# Surrogate-model predictions for known or invented materials

[ML-r²SCAN shifted to the HSE06 gap] monoclinic GaEu(CO3)F (Cm, #8): α_direct at λ = 589 nm = 0.0 per μm
[ML-r²SCAN shifted to the HSE06 gap] triclinic Sr3Pr6Sc4Al2O21 (P-1, #2): α_direct at λ = 589 nm = 0.0 per μm
[ML-r²SCAN shifted to the HSE06 gap] monoclinic La2WO4(SnO3)2 (C2/c, #15): α_direct at λ = 589 nm = 0.0 per μm
[ML-r²SCAN shifted to the HSE06 gap] orthorhombic Y(SeO3)Cl (Pnma, #62): α_direct at λ = 589 nm = 0.0 per μm
[ML-r²SCAN+U shifted to the HSE06 gap] triclinic CuZnW2O8 (P-1, #2): α_direct at λ = 589 nm = 0.0 per μm
[ML-r²SCAN+U+rVV10 shifted to the HSE06 gap] monoclinic PbUCl5 (Cc, #9): α_direct at λ = 589 nm = 0.0 per μm
[ML-r²SCAN+rVV10 shifted to the HSE06 gap] rhombohedral CsBiHg2Cl8 (R-3, #148): α_direct at λ = 589 nm = 0.0 per μm
[ML-r²SCAN shifted to the HSE06 gap] orthorhombic Sc2InIO8 (Cmmm, #65): α_direct at λ = 589 nm = 0.0 per μm
[ML-r²SCAN shifted to the HSE06 gap] rhombohedral B2ZnTiO6 (R-3, #148): α_direct at λ = 589 nm = 0.0 per μm
[ML-r²SCAN shifted to the HSE06 gap] Na5ErMo4O16 (I41/a): α_direct at λ = 589 nm = 0.0 per μm
[ML-r²SCAN+U shifted to the HSE06 gap] NaDyMnWO6 (P21): α_direct at λ = 589 nm = 0.0 per μm
[ML-r²SCAN shifted to the HSE06 gap] monoclinic K4Rb2Lu3C6O18F3 (C2/c, #15): α_direct at λ = 589 nm = 0.0 per μm
[ML-r²SCAN+U shifted to the HSE06 gap] orthorhombic SbFeO(PO4) (Pnma, #62): α_direct at λ = 589 nm = 0.0 per μm
[ML-r²SCAN+rVV10 shifted to the HSE06 gap] C9H11AlCa2Se (P-1): α_direct at λ = 589 nm = 0.0 per μm
[ML-r²SCAN+rVV10 shifted to the HSE06 gap] monoclinic RbNaAgBr3 (P2_1/m, #11): α_direct at λ = 589 nm = 0.0 per μm
[ML-r²SCAN shifted to the HSE06 gap] hexagonal KTaGe3O9 (P-6c2, #188): α_direct at λ = 589 nm = 0.0 per μm
[ML-r²SCAN+rVV10 shifted to the HSE06 gap] triclinic C9H11TlFPPd (P-1, #2): α_direct at λ = 589 nm = 0.0 per μm
[ML-r²SCAN shifted to the HSE06 gap] monoclinic Fr2Cd3O4 (C2/c, #15): α_direct at λ = 589 nm = 1.6 per μm
[ML-r²SCAN shifted to the HSE06 gap] orthorhombic CrSnF5 (Immm, #71): α_direct at λ = 589 nm = 0.0 per μm
[ML-r²SCAN shifted to the HSE06 gap] orthorhombic Sr2Ca2Al2MoO10 (Cmc2_1, #36): α_direct at λ = 589 nm = 0.0 per μm
[ML-r²SCAN+rVV10 shifted to the HSE06 gap] orthorhombic Ba4O3S (Pmmm, #47): α_direct at λ = 589 nm = 0.0 per μm
[ML-r²SCAN shifted to the HSE06 gap] orthorhombic Cs3ClF6 (Immm, #71): α_direct at λ = 589 nm = 0.0 per μm
[ML-r²SCAN shifted to the HSE06 gap] monoclinic CrNb(PO4)2 (C2/m, #12): α_direct at λ = 589 nm = 0.2 per μm
[ML-r²SCAN+rVV10 shifted to the HSE06 gap] rhombohedral CoSiTe3 (R-3, #148): α_direct at λ = 589 nm = 31.8 per μm